Approximate values from a learned model for real and hypothetical materials (not calculations)

When diffusion of interstitial S in CaCdS2 in Pmc21, #26 (path: the easiest) is calculated with ML-r2SCAN on a learned potential's paths, the E_m is 0.6 eV.

We ran ML-HSE06 on a learned potential's paths on Ca vacancy diffusion in CaFeO4B in Pnma, #62 (ion charge: 2, path: the easiest) and found that its E_m is 1.6 eV.